Q: What does ML-r²SCAN+U and HSE06 give for Fr₂KVF₆ (space group R3̄m)?
A: The static ε_r is 7.4.

Q: What does ML-r²SCAN and HSE06 give for LiIrF6 (space group R-3)?
A: The static ε_r is 5.43.

Task: estimate the ML-r²SCAN and r²SCAN+rVV10 result for NH₄NaPO₃Cl (space group P2₁/c).
Answer: static ε_r 5.16

Task: estimate the ML-r2SCAN result for Eu₂SiO₃Cl₂ (space group I4/m).
Answer: static ε_r 10.7

Task: estimate the ML-r²SCANh result for Cs₃RbTi₂Se₆ (space group Pm).
Answer: static ε_r 9.3

Q: What does ML-r²SCANh give for silver hydrogen phosphate (space group P3₁12)?
A: The static ε_r is 9.0.

Task: estimate the ML-r²SCAN+U, with HSE06's ε∞ result for Ba₂GaO₃ (space group Pc).
Answer: static ε_r 18.7

Task: estimate the ML-r2SCAN result for Ca₂ZnWN₄ (space group Pmn2₁).
Answer: static ε_r 11.4

Q: What does ML-r²SCAN+U and HSE06 give for La₂MnRuI₂O₁₂ (space group P312)?
A: The static ε_r is 14.8.

Task: estimate the ML-r2SCAN result for FeSi4As4 (space group P1).
Answer: static ε_r 19.5

Task: estimate the ML-r²SCAN+U and HSE06 result for KMnY2(PO4)3·2H2O (space group C2/c).
Answer: static ε_r 8.8

Q: What does ML-PBEsol+U give for SrAg₂O₄ (space group P4₂/mmc)?
A: The static ε_r is 10.6.

Task: estimate the ML-r2SCAN result for Ba₂Pd₃PbO₉F₂ (space group Pmm2).
Answer: static ε_r 15.2

Task: estimate the ML-HSE06 result for Na₂Ge₃I₈ (space group R3̄m).
Answer: static ε_r 26.2

Task: estimate the ML-r²SCAN and r²SCAN+rVV10 result for SiGeS₄ (space group Cc).
Answer: static ε_r 6.8

Task: estimate the ML-r2SCAN result for SrGa₂SiO₆ (space group Cc).
Answer: static ε_r 9.4